Ba₂IO₄P (Pbcm, #57); ML-r²SCAN+rVV10; predicted band gap with SOC 4.52 eV
LiLuSi2O6 (C2/c), Lu on Li's site, in the growth that favours it most; ML-r²SCAN with HSE06 band edges (remark: further charges may be stable); formation energy in the +2 charge state with the Fermi level at the valence band maximum -6.87 eV